Estimates from a network trained on simulations (not simulated directly)

## RbSb2(PO4)(SO4)2 (space group P-1)
ML-DFT (r2SCAN) results
shear modulus: 15.9 GPa

## TiO2 (space group P21/c), Al on Ti's site
ML-DFT (r2SCAN) results
remark: further charges may be stable
(0/−) acceptor level above the valence band: 0.57 eV